Surrogate-model predictions

crystal, symmetry, system, method, migration barrier [eV]
zinc-blende gallium(III) antimonide, -, "Ga-vacancy-assisted migration of Ga-site Ni, q = -1", ML-estimated hybrid DFT (HSE06), 1.42
BeO, P63mc, "Mo migration by the interstitial mechanism, wurtzite, charge +3", ML-DFT (r2SCAN), 2.37